Machine-learning estimates, not calculations

* PtSi(100)/Ag2SeO4(001) interface: ML-predicted r2SCAN+rVV10 (remark: this method failed a lab check: work of separation) interfacial work of separation 2 J m-2
* TmAu(100)/W2B(001) interface: ML-predicted r2SCAN+rVV10 interfacial work of separation 3.8 J m-2